Calculated results with some random noise added

## wurtzite GaN (space group P63mc), Ge atom occupying a Ga site next to substitutional O on the N sublattice
approximate HSE06 results
thermodynamic +2/0 level above the valence band: 2.41 eV

## bixbyite In2O3, nearest-neighbor pair of a missing O atom and N at an O site
approximate HSE06 results
remark: the host may rearrange around N_O–v_O(+4)
+4/+1 level relative to the VBM: 1.01 eV

## α-quartz SiO2, P on Si's site next to Zr on Si's site
approximate HSE06 results
equilibrium binding energy at the valence band's top: 0.64 eV

## HfO2 (space group Pca21), interstitial O
approximate HSE06 results
remark: the host may rearrange around O_i(+2)
thermodynamic +2/0 level above the valence band: 1.28 eV

## monoclinic ZrO2, Nb_Zr-Sr_Zr pair
approximate HSE06 results
binding energy (positive if they attract) (Nb_Zr(+1) + Sr_Zr(-2) → Nb_Zr–Sr_Zr(-1)): 0.66 eV

## zinc-blende ZnS, vacancy of S next to a vacancy of S
approximate HSE06 results
equilibrium binding energy at the valence band's top: -2.01 eV

## anatase TiO2, single N atom replacing O next to Al occupying one Ti site
approximate HSE06 results
remark: Al_Ti–N_O(+6) may not be converged
ε(+6/+4) measured down from the conduction band edge: 1.26 eV

## zinc-blende InP (space group F-43m), vacant P site and C occupying one P site side by side
approximate HSE06 results
binding energy (positive if they attract) (between neutral defects): 2.56 eV

## zinc-blende CdTe, As_Te-V_Cd complex
approximate HSE06 results
remark: the host may rearrange around As_Te–v_Cd(-1); As_Te–v_Cd can rearrange into a lower defect
fixed-charge binding energy for As_Te(-1) + v_Cd(0) → As_Te–v_Cd(-1): 0.54 eV

## InGaZnO4 (space group P2/m), substitutional N on the O site directly beside the F_i defect, an ordered alloy
approximate HSE06 results
remark: N_O–F_i(0) can rearrange into a lower defect; the host may rearrange around N_O–F_i(0); N_O–F_i can rearrange into a lower defect
transition level above valence band (0/-1): 1.93 eV

## α-Al2O3, 1NN complex of the Ti-on-Al substitution with Ge on the Al sublattice
approximate HSE06 results
remark: some electrons of Ge_Al–Ti_Al(-3) may be the host's own
location of ε(-3/-4) above the valence band edge: 7.89 eV

## ZnSe (space group F-43m), interstitial Zr with charge +1, zinc-blende, unpaired electrons: 3
approximate HSE06 results
remark: The search reached its limit of time before it had tried every likely hop, so a lower path is likelier than usual; If the spin changes on the way, to 1 unpaired electrons, the barrier in r2SCAN could be as low as 0.78 eV
kinetic barrier to long-range diffusion (in all three dimensions): 1.42 eV

## diamond cubic Si (space group Fd-3m), C_Si-Cl_i pair
approximate HSE06 results
remark: the host may rearrange around C_Si–Cl_i(0)
neutral complex dissociation energy: 0.01 eV

## beta-Ga2O3, complex of N on the O sublattice and a single N atom replacing O at nearest-neighbour separation
approximate HSE06 results
reaction energy gain for N_O(-1) + N_O(-1) → N_O–N_O(-2): -0.13 eV

## 3C-SiC, P in place of one Si atom next to an extra, interstitial H atom
approximate HSE06 results
defect-pair binding energy for P_Si(+1) + H_i(+1) → P_Si–H_i(+2): -0.38 eV

## alpha-quartz GeO2 (space group P3121), Y replacing a Ge atom
approximate HSE06 results
remark: Y_Ge can rearrange into a lower defect; the host may rearrange around Y_Ge(+1)
ε(+1/0) − E_V: 1.01 eV

## HfZrO4 (space group Pc), Ga on Hf's site next to W on Hf's site, an ordered alloy
approximate HSE06 results
remark: the host may rearrange around Ga_Hf(+1); a level of Ga_Hf–W_Hf may be missing
binding energy (positive if they attract) (Fermi level at the host's own trapped hole's level): 0.38 eV

## bixbyite Sc2O3, Al on the Sc site next to F on the O site
approximate HSE06 results
complex binding energy, Al_Sc(0) + F_O(-1) → Al_Sc–F_O(-1): 0.04 eV

## wurtzite AlN (space group P63mc), complex of a single Li atom replacing Al and B occupying one Al site at nearest-neighbour separation
approximate HSE06 results
transition level below conduction band (-1/-2): 3.29 eV

## hexagonal La2O3 (space group P-3m1), complex of Si in place of one La atom and substitutional Sr on the La sublattice
approximate HSE06 results
energy of the +1/0 transition above the valence band top: 0.86 eV

## wurtzite ZnO (space group P63mc), single S atom replacing O and the S-on-O substitution side by side
approximate HSE06 results
binding energy of the neutral pair: -0.3 eV

## h-BN, single O atom replacing N and Al at a site normally held by B on neighbouring sites
approximate HSE06 results
transition level above valence band (+1/0): 4.31 eV

## zinc-blende GaAs, Cu on the Ga sublattice and the Sn_Ga substitutional defect side by side
approximate HSE06 results
remark: at or just beyond a band edge in HSE06
distance of the +1/0 level below the conduction band: 0.81 eV

## rock-salt MgO, N_O substitution next to Na at a Mg site
approximate HSE06 results
reaction energy gain for N_O(0) + Na_Mg(-1) → N_O–Na_Mg(-1): -0.19 eV